Surrogate-model predictions

| crystal | symmetry | case | method | result |
|---|---|---|---|---|
| monoclinic gallia | - | C-for-O substitution complexed with a Ge-for-Ga substitution | ML-predicted HSE06 | E_b for C_O^{-} + Ge_Ga^{+} ⇌ (C_O–Ge_Ga)^{0} (energy released on pairing) 0.9 eV |
| alpha-germanium | - | substitutional Zn complexed with an interstitial O atom | ML-HSE06 | E_b for neutral defects (energy released on pairing) 0.21 eV |
| 4H-carborundum | - | interstitial Cr atom complexed with an interstitial Cu atom | ML-HSE06 | E_b for Cr_i^{0} + Cu_i^{-} ⇌ (Cr_i–Cu_i)^{-} (energy released on pairing) 1.06 eV |
| rhombohedral LaAlO3 | R-3c | Cd on Al's site next to Ti on La's site | ML-estimated HSE06 | E_b for Cd_Al^{-} + Ti_La^{0} ⇌ (Cd_Al–Ti_La)^{-} (energy released on pairing) 0.38 eV |
| monoclinic zirconium oxide | - | Ca-for-Zr substitution complexed with a P-for-O substitution | ML-predicted HSE06 | E_b for Ca_Zr^{2-} + P_O^{5+} ⇌ (Ca_Zr–P_O)^{3+} (energy released on pairing) 2.77 eV |
| monoclinic HfO2 | P21/c | As on O's site next to W on Hf's site | surrogate HSE06 | E_b for As_O^{5+} + W_Hf^{2+} ⇌ (As_O–W_Hf)^{7+} (energy released on pairing) -1.49 eV |
| zinc blende ZnSe | F-43m, no. 216 | Li-for-Zn substitution complexed with a P-for-Zn substitution | estimated HSE06 | E_b for Li_Zn^{-} + P_Zn^{+} ⇌ (Li_Zn–P_Zn)^{0} (energy released on pairing) 0.56 eV |
| zincite (zinc(II) oxide) | - | In-for-Zn substitution complexed with a Zn interstitial | estimated HSE06 | E_b for neutral defects (energy released on pairing) -0.5 eV |
| c-elemental silicon | - | substitutional Ag complexed with substitutional Ca | surrogate HSE06 | E_b for neutral defects (energy released on pairing) 2 eV |
| bromellite (beryllia) | - | interstitial Co atom complexed with an interstitial N atom | ML-estimated HSE06 | E_b for Co_i^{+} + N_i^{3-} ⇌ (Co_i–N_i)^{2-} (energy released on pairing) 3.29 eV |
| α-aluminium oxide | R-3c, no. 167 | C-for-Al substitution complexed with an Al interstitial | surrogate HSE06 | E_b for C_Al^{+} + Al_i^{3+} ⇌ (C_Al–Al_i)^{4+} (energy released on pairing) 0.77 eV |
| C | Fd-3m | O on C's site next to interstitial Cu | ML-HSE06 | E_b for neutral defects (energy released on pairing) 3.38 eV |